tetragonal BeGa2Se4 (beryllium gallium selenide) (space group I-42m), (103) surface plane by ML-r2SCAN+rVV10 => VBM depth below vacuum 6.1 eV
monoclinic BaIn2F8 (barium indium fluoride) (space group C2/m), (201) surface plane by ML-r²SCAN => VBM depth below vacuum 9.0 eV